Estimates, from a fitted model

# ML-estimated electron work function [eV]; ML-estimated formation enthalpy [eV/atom]; ML-estimated Debye temperature [K]; ML-estimated highest Γ-point phonon frequency [wavenumbers]; ML-estimated incompressibility [GPa]
Nd0.9Pr0.1 = 3.12 -0.06 156 120 31.9
Er6Cd3Si7C = 3.89 -0.62 343 500 94
Gd0.1Y0.9 = 3.16 -0.09 222 150 40.9
KAgS = 3.54 -0.79 224 230 32.6
Ir0.95Pt0.05 (P63/mmc, hexagonal) = 5.59 0.04 384 210 350
La3AgSnS7 (P63) = 4.60 -1.7 263 380 58
Dy2O = 3.13 -2.1 292 310 91
Ga1.88Si0.12O3 = 4.62 -2.3 552 910 182
V5Pd3 = 4.53 -0.17 357 310 190
CaSc2BiPS8 = 5.02 -1.4 279 520 47.2
CaTe6 = 4.86 -0.45 145 170 23.3
SrCu6 = 3.33 -0.04 292 240 85
MoTe = 4.99 -0.26 186 250 48.2
GaTb2 = 3.12 -0.56 229 170 59
CsCu2NbS4 = 4.35 -1.0 220 450 26.0
Al2V = 4.64 -0.24 601 400 121
Sc2GeBi2O8 = 4.93 -2.4 370 810 113
La0.3Sr0.7B6 = 2.53 -0.45 825 1200 165
Ca0.01Sr0.99B6 = 3.10 -0.48 810 1200 166
CaZnGe = 3.63 -0.52 338 240 57
Cs3Si20 = 3.36 -0.07 427 490 80
Cu2Bi4Rh3S6 = 4.80 -0.40 221 340 81
Rb3V2Se11 = 4.32 -0.77 149 360 16.0
FePt2 = 5.00 -0.22 290 220 241